Estimates for ideal, clean interfaces

With estimated r2SCAN+rVV10, we obtain for P-6m2 MoP(10-10) on Cmcm La3TaO7(110) (remark: this method failed a lab check: work of separation) a work per unit area to separate the interface into two free surfaces of 1.34 J m-2.